Estimated by a model fitted to DFT

| formula | functional | remark | work of separation [J/m²] |
|---|---|---|---|
| trigonal CaCd₂P₂(101̄1) with a rhombohedral InF₃(0001) overlayer | surrogate r²SCAN+rVV10 | - | 0.81 |
| scheelite-type CaWO₄(112) with an orthorhombic Y₄C₅(010) overlayer | surrogate r²SCAN+rVV10 | this method failed a lab check: work of separation | 1.48 |
| rhombohedral RbYS₂(0001) with a tetragonal Mo₂N(001) overlayer | surrogate r²SCAN+rVV10 | this method failed a lab check: work of separation | 0.27 |
| fcc Cu(110) with a hexagonal Mg(101̄0) overlayer | surrogate r²SCAN+rVV10 | - | 2.29 |
| cubic SrTl(111) with an orthorhombic ZrSi(001) overlayer | surrogate r²SCAN+rVV10 | - | 1.69 |
| cubic CoGa(110) with a hexagonal Ho(0001) overlayer | surrogate r²SCAN+rVV10 | - | 3.29 |
| tetragonal Hf₃Si₂(100) with an α-Co₂Si(100) overlayer | surrogate r²SCAN+rVV10 | - | 6 |
| Fm-3m NiSi2(110) on Pnma PtGe(001) | surrogate r²SCAN+rVV10 | - | 2.02 |
| body-centered cubic Na(110) with a rhombohedral Sb(011̄5) overlayer | surrogate r²SCAN+rVV10 | - | 1 |
| Pm-3m NbRh3(110) on Fd-3m LuRh2(110) | surrogate r²SCAN+rVV10 | - | 5.08 |
| orthorhombic Pd₃S(001) with a B35 CoSn(0001) overlayer | surrogate r²SCAN+rVV10 | - | 2.66 |
| bct In(001) with a body-centered cubic Na(110) overlayer | surrogate r²SCAN+rVV10 | - | 0.96 |
| MAX-phase V₂GaC(101̄0) with an A15 Cr₃Si(110) overlayer | surrogate r²SCAN+rVV10 | - | 3.37 |
| CsCl-type ErMg(110) with a hexagonal LaGa₂(0001) overlayer | surrogate r²SCAN+rVV10 | - | 2.5 |
| cubic YB₆(111) with a γ-Ni(111) overlayer | surrogate r²SCAN+rVV10 | - | 3.13 |
| monoclinic CuAl(001) with a hexagonal Pt₂B(101̄0) overlayer | surrogate r²SCAN+rVV10 | - | 3.22 |
| P4/mcc TaTe4(100) on Cmce P(010) | surrogate r²SCAN+rVV10 | this method failed a lab check: work of separation | 0.24 |
| orthorhombic InGaN₂(100) [wurtzite (11-20)] with a t-HfO₂(001) overlayer | surrogate r²SCAN+rVV10 | - | 1.78 |
| P63/mcm Zr5Al3C(0001) on R-3m GeSb2Te4(0001) | surrogate r²SCAN+rVV10 | this method failed a lab check: work of separation | 2.14 |
| rhombohedral KLaO₂(101̄4) with a zinc-blende BN(110) overlayer | surrogate r²SCAN+rVV10 | - | 0.78 |
| 3C-Ag(111) with a L12-ordered CuAu₃(110) overlayer | surrogate r²SCAN+rVV10 | - | 2.26 |
| P63/mmc Zr3Al3C5(0001) on Fm-3m AcH2(111) | surrogate r²SCAN+rVV10 | - | 1.53 |
| cubic Rb₂Se(110) with a hexagonal Hf₅Ge₃(101̄0) overlayer | surrogate r²SCAN+rVV10 | this method failed a lab check: work of separation | 1.03 |
| cubic CoAl₂O₄(110) with a tetragonal Sn(100) overlayer | surrogate r²SCAN+rVV10 | this method failed a lab check: work of separation | 0.88 |